Surrogate-model predictions

With estimated r2SCAN+rVV10, we obtain for P63/mmc Pm(0001) grown on Cmcm BaPd(111) a work per unit area to separate the interface into two free surfaces of 1.76 J m-2.

With estimated r2SCAN+rVV10, we obtain for Cmcm TaB(111) on I4/mmm TiH2(101) a work per unit area to separate the interface into two free surfaces of 3.4 J m-2.

Calculations on R-3m MoB2(10-14) grown on I4/mmm Pt2Si(100) with estimated r2SCAN+rVV10 yield a work per unit area to separate the interface into two free surfaces of 3.38 J m-2.

Calculations on Pm-3m TmTl(110) on Pnma Ir2Si(010) with estimated r2SCAN+rVV10 yield a work per unit area to separate the interface into two free surfaces of 3.52 J m-2.

With estimated r2SCAN+rVV10, we obtain for Fm-3m Cu(100) grown on Pa-3 PdAs2(110) a work per unit area to separate the interface into two free surfaces of 2.1 J m-2.

Calculations on P63/mcm Nb5N6(0001) grown on Pm-3m YbIn(110) with estimated r2SCAN+rVV10 yield a work per unit area to separate the interface into two free surfaces of 2.08 J m-2.

Calculations on Fm-3m Tl2PtCl6(111) grown on R-3m RbTmS2(0001) with estimated r2SCAN+rVV10 yield a work per unit area to separate the interface into two free surfaces of 0.45 J m-2.

With estimated r2SCAN+rVV10, we obtain for Fm-3m Ag(111) grown on P63/m Sr3GaN3(0001) (remark: this method failed a lab check: work of separation) a work per unit area to separate the interface into two free surfaces of 1.13 J m-2.

Calculations on Fm-3m Pt(110) grown on P-3m1 Sc2C(01-11) with estimated r2SCAN+rVV10 yield a work per unit area to separate the interface into two free surfaces of 4.36 J m-2.

With estimated r2SCAN+rVV10, we obtain for TiAl(101) bonded to Li-terminated γ-LiAlO2-type LiAlO2(101) (remark: this method failed a lab check: a work of adhesion's change between two substrates) a reversible work per unit area to separate the interface into two free surfaces of 1.14 J m-2.

Calculations on Pm-3m NiAl(110) grown on I-42m V3S(110) with estimated r2SCAN+rVV10 yield a work per unit area to separate the interface into two free surfaces of 2.83 J m-2.

Calculations on Pna21 CdP2(110) on Pmc21 AlGaN2(100) [wurtzite (11-20)] with estimated r2SCAN+rVV10 yield a work per unit area to separate the interface into two free surfaces of 0.94 J m-2.